Q: What does ML-r2SCAN+rVV10 give for RuAl(110) on LiYF4(112) (scheelite structure) (remark: this method failed a lab check)?
A: The interfacial work of separation is 0.52 J/m2.

Q: What does ML-r2SCAN+rVV10 give for La<sub>2</sub>O<sub>3</sub>(0001) with an Y(0001) overlayer (remark: this method failed a lab check)?
A: The interfacial work of separation is 1.49 J/m2.

Q: What does ML-r2SCAN+rVV10 give for Si<sub>2</sub>N<sub>2</sub>O(110) with a CoAl(110) overlayer (remark: this method failed a lab check)?
A: The interfacial work of separation is 1.95 J/m2.

Task: estimate the ML-r2SCAN+rVV10 result for PbWO<sub>4</sub>(001) with a CuZn(110) overlayer (remark: this method failed a lab check).
Answer: interfacial work of separation 0.52 J/m2

Task: estimate the ML-r2SCAN+rVV10 result for WC-terminated W<sub>2</sub>C(110) with an Au(111) overlayer (remark: this method failed a lab check).
Answer: interfacial work of separation 2.93 J/m2

Task: estimate the ML-r2SCAN+rVV10 result for MoSi<sub>2</sub>(101) with a Cu<sub>3</sub>Au(111) overlayer (remark: this method failed a lab check).
Answer: interfacial work of separation 3.10 J/m2

Q: What does ML-r2SCAN+rVV10 give for TiC(001) with a Zn(0001) overlayer (remark: this method failed a lab check)?
A: The interfacial work of separation is 1.53 J/m2.

Task: estimate the ML-r2SCAN+rVV10 result for corundum-structured Al<sub>2</sub>O<sub>3</sub>(11−20) with an In(101) overlayer (remark: this method failed a lab check).
Answer: interfacial work of separation 0.57 J/m2

Q: What does ML-r2SCAN+rVV10 give for RuB<sub>2</sub>(210) with a Ta(110) overlayer (remark: this method failed a lab check)?
A: The interfacial work of separation is 4.79 J/m2.

Task: estimate the ML-r2SCAN+rVV10 result for HfSi(111) with a Li(110) overlayer (remark: this method failed a lab check).
Answer: interfacial work of separation 1.87 J/m2

Q: What does ML-r2SCAN+rVV10 give for NbC(110) with an Ag(001) overlayer (remark: this method failed a lab check)?
A: The interfacial work of separation is 2.40 J/m2.

Task: estimate the ML-r2SCAN+rVV10 result for LiTaO<sub>3</sub>(10−10) with a Pd(111) overlayer (remark: this method failed a lab check).
Answer: interfacial work of separation 1.12 J/m2